ML-r2SCAN meta-GGA gives cubic HfTi3Sc4Sb4 in P-43m a shear modulus of 45.1 GPa.

ML-r2SCAN meta-GGA predicts that La6Hf4Mg5Ga12Si15As8 in P-1 has a shear modulus of 52 GPa.

ML-r2SCAN meta-GGA gives trigonal BaY2Ta2N6 in P-3m1 a shear modulus of 54 GPa.

ML-r2SCAN meta-GGA predicts that rhombohedral Ti15Mn4Ag2Ge16Os in R-3 has a shear modulus of 69 GPa.

ML-r2SCAN meta-GGA gives orthorhombic Ti2Fe2PdRh in Pmmm a shear modulus of 71 GPa.

ML-r2SCAN meta-GGA predicts that tetragonal Zr2TiGa in P4/mmm has a shear modulus of 46.8 GPa.

ML-r2SCAN+rVV10 gives monoclinic La6Sb5P in C2/m a shear modulus of 34.8 GPa.

ML-r2SCAN+U predicts that monoclinic ZnFeInO4 in Cm has a shear modulus of 55 GPa.